Surrogate-model predictions for real and hypothetical materials (not simulated directly).

When K2Rb2CePuSn2S8 [P-1] is calculated with ML-r2SCAN+rVV10, the hole mass is 9.1 m_e. When AlIrSe$_{3}$ [R3m] is calculated with ML-r2SCAN+rVV10, the hole mass is 1.01 m_e. We ran ML-PBEsol with spin–orbit coupling on CuS$_{2}$ [P-3m1] and found that its resistivity at 300 K is 23.4 μΩ cm. We ran ML-r2SCAN+rVV10 on P4/mmm FePt(001) on C2/c CaAl4O7(100) (remark: this method failed a lab check) and found that its work of separation is 1.13 J/m². When CdAu$_{2}$F$_{8}$ [I422] (temperature: 300 K) is calculated with ML-DFT (r2SCAN), the isotopically pure lattice thermal conductivity is 1.54 W/(m K). We ran an ML model of the study of a defect (r2SCAN, against HSE06's band edges) on an interstitial iron atom (Fe$_\text{i}$) in ZnTiO$_{3}$ [R-3] (remark: further charges may be stable) and found that its defect's formation energy in mid-gap, under the growth that favours it is 0.13 eV. When MgSn(SO$_{4}$)$_{3}$ [R3c] is calculated with ML-hybrid DFT (HSE06), the electronic permittivity is 2.39. When SrIn$_{2}$P$_{2}$(0001) covered by CoSi$_{2}$(111) is calculated with ML-r2SCAN+rVV10 with HSE06 band edges (remark: this method failed a lab check), the electron barrier is 0.91 eV. We ran ML-r2SCAN+rVV10 on K2Ge4O9 [P63/m] and found that its shear modulus is 48.4 GPa. We ran ML-DFT (r2SCAN) on glassy Si$_{0.61}$Ta$_{0.39}$O$_{1.361}$N$_{0.556}$ (remark: a learned potential made the glass) and found that its formation energy is -2.28 eV/atom. We ran ML-hybrid DFT (HSE06) on Mg on In's site in CuHg2InS4 [Pmn21] (remark: further charges may be stable) and found that its transition level above valence band (0/-1) is 0.03 eV. We ran ML-r2SCAN with HSE06 band edges on a phosphorus-on-zirconium antisite (P$_\text{Zr}$) in ZrZn$_{8}$Ge$_{3}$Si$_{4}$P$_{16}$ [I-4] (remark: further charges may be stable) and found that its transition level above valence band (0/-1) is 1.58 eV. We ran ML-r2SCAN+rVV10 on Re(0001)/Ni$_{3}$S$_{2}$(01-12) (remark: this method failed a lab check) and found that its work of separation is 3.45 J/m². We ran ML-r2SCAN+rVV10 on I41/amd YSi2(001) on R-3m Ti8C5(01-12) (remark: this method failed a lab check) and found that its work of separation is 2.99 J/m². We ran ML-HSE06+D3 on AlSeBr [Pmn2$_{1}$] and found that its predicted band gap is 4.23 eV. We ran an ML model of a dielectric-dependent hybrid with spin–orbit coupling on PbZrO3/Ba0.5Pb0.5ZrO3 on LaScO3(001) (remark: this method failed a lab check) and found that its electron barrier from the first layer into the second is 0.46 eV. When the neutral palladium vacancy (V$_\text{Pd}$) in Pd$_{5}$Cs$_{3}$ [C2/c] (Pd-rich chemical potentials) is calculated with ML-DFT (r2SCAN), the formation energy is 0.04 eV. We ran ML-DFT (r2SCAN) on Y$_{4}$CoAg [F-43m] and found that its shear modulus is 21.3 GPa. When interstitial H in AgCd2InSe4 [I-42m] is calculated with ML-hybrid DFT (HSE06) (remark: further charges may be stable), the transition level above valence band (+1/0) is 1.21 eV. When Ca$_{3}$Rh$_{2}$Ge$_{3}$O$_{12}$ [Ia-3d] is calculated with ML-hybrid DFT (HSE06), the predicted band gap is 3.71 eV. When crystalline Nb$_{3}$YC$_{4}$/HfO$_{2}$, with 4.5 O/nm² at the interface is calculated with ML-DFT (r2SCAN) (remark: a learned potential made the glass; this method failed a lab check), the effective work function is 3.67 eV. When GeSe monolayer in contact with Ru(10-10) is calculated with ML-r2SCAN+rVV10, the unrelaxed work of separation is 3.93 J/m². When a (104)-oriented Ti$_{6}$GaSb surface [Amm2] is calculated with ML-r2SCAN+rVV10, the work function is 4.06 eV. When PrMnZn$_{3}$ [I4mm] is calculated with ML-DFT (r2SCAN), the shear modulus is 31.2 GPa. When the (12-32) surface of Ca4MgCdNiS7 [R3m] (from the bulk band edges) is calculated with ML-r2SCAN+rVV10, the ionization potential is 4.91 eV. When the (210) surface of V4SnS8 [F-43m] is calculated with ML-DFT (r2SCAN), the surface energy is 0.43 J/m². We ran ML-r2SCAN+rVV10 on K$_{2}$GeP$_{2}$ [Ibam] and found that its hole mass is 1.25 m_e. We ran ML-r2SCAN+rVV10 on Ag(100)/BiGaO$_{3}$(001), fit 3 (remark: this method failed a lab check) and found that its work of separation is 0.79 J/m². We ran ML-r2SCAN+rVV10 on a learned potential's paths on V$_\text{K}$ migration in KC$_{6}$O$_{3}$PH$_{2}$Tl$_{2}$ [P-1] (ion charge: 1, path: the easiest) and found that its migration barrier is 0.60 eV. We ran ML-HSEsol on BaCuTiSe$_{3}$ [Cmcm] and found that its predicted band gap is 1.32 eV. We ran ML-HSE06 with spin–orbit coupling on the junction between CdTe and Cd$_{0.875}$Hg$_{0.125}$Te, (110) orientation, at the in-plane lattice constant of CdTe (remark: this method failed a lab check) and found that its electron barrier from the first layer into the second is -0.17 eV. We ran ML-DFT (r2SCAN) on BaZnOSe [P6$_{3}$mc] and found that its formation energy is -1.95 eV per atom.